# A fitted model's guesses for materials that may not exist (not first-principles results)

- crystalline TaTiC2/a-ZrO2, with 7 O/nm² at the interface: ML-r²SCAN (remark: a learned potential made the glass; this method failed a lab check) effective metal work function 3.70 eV
- crystalline Hf3AlC4/a-HfO2, with 4.5 O/nm² at the interface: ML-r²SCAN (remark: a learned potential made the glass; this method failed a lab check) effective metal work function 3.55 eV
- Cu3Sr/a-SiO2: ML-r²SCAN (remark: a learned potential made the glass; this method failed a lab check) effective metal work function 3.02 eV
- crystalline Ta3ZrC4/a-Al2O3, with 2 O/nm² at the interface: ML-r²SCAN (remark: a learned potential made the glass; this method failed a lab check) effective metal work function 4.90 eV
- crystalline NiWN2 on amorphous HfO2: ML-r²SCAN (remark: a learned potential made the glass; this method failed a lab check) effective metal work function 4.32 eV
- largely disordered Bi3Ag/a-Al2O3: ML-r²SCAN (remark: a learned potential made the glass; this method failed a lab check) effective metal work function 4.26 eV
- Ti3Sb/a-Al2O3: ML-r²SCAN (remark: a learned potential made the glass; this method failed a lab check) effective metal work function 3.76 eV
- crystalline V3Pt/a-ZrO2: ML-r²SCAN (remark: a learned potential made the glass; this method failed a lab check) effective metal work function 3.91 eV
- Pd3Mo/a-HfSiO4: ML-r²SCAN (remark: a learned potential made the glass; this method failed a lab check) effective metal work function 4.75 eV
- Nb3Pd on amorphous HfSiO4: ML-r²SCAN (remark: a learned potential made the glass; this method failed a lab check) effective metal work function 4.18 eV
- CaLu/a-HfO2: ML-r²SCAN (remark: a learned potential made the glass; this method failed a lab check) effective metal work function 3.25 eV
- crystalline RhTi on amorphous HfO2: ML-r²SCAN (remark: a learned potential made the glass; this method failed a lab check) effective metal work function 3.93 eV
- crystalline NbMoC2/a-ZrO2: ML-r²SCAN (remark: a learned potential made the glass; this method failed a lab check) effective metal work function 4.15 eV
- Zr3Ni/a-HfSiO4, with 7 O/nm² at the interface: ML-r²SCAN (remark: a learned potential made the glass; this method failed a lab check) effective metal work function 3.88 eV
- PdNb/a-ZrO2: ML-r²SCAN (remark: a learned potential made the glass; this method failed a lab check) effective metal work function 4.13 eV
- crystalline W3Zr/a-HfO2: ML-r²SCAN (remark: a learned potential made the glass; this method failed a lab check) effective metal work function 3.72 eV
- Sr3Pd/a-SiO2: ML-r²SCAN (remark: a learned potential made the glass; this method failed a lab check) effective metal work function 2.85 eV
- Ru3Pt on amorphous ZrO2: ML-r²SCAN (remark: a learned potential made the glass; this method failed a lab check) effective metal work function 4.65 eV
- crystalline TaTiN2/a-SiO2: ML-r²SCAN (remark: a learned potential made the glass; this method failed a lab check) effective metal work function 4.79 eV
- Hf3Mo/a-Al2O3, with 2 O/nm² at the interface: ML-r²SCAN (remark: a learned potential made the glass; this method failed a lab check) effective metal work function 3.68 eV
- crystalline Fe3Hf/a-HfSiO4: ML-r²SCAN (remark: a learned potential made the glass; this method failed a lab check) effective metal work function 4.15 eV
- Mn3Pd on amorphous SiO2: ML-r²SCAN (remark: a learned potential made the glass; this method failed a lab check) effective metal work function 4.39 eV
- crystalline TaWN2/a-Al2O3: ML-r²SCAN (remark: a learned potential made the glass; this method failed a lab check) effective metal work function 4.83 eV
- crystalline MoZrN2/a-Al2O3, with 7 O/nm² at the interface: ML-r²SCAN (remark: a learned potential made the glass; this method failed a lab check) effective metal work function 5.38 eV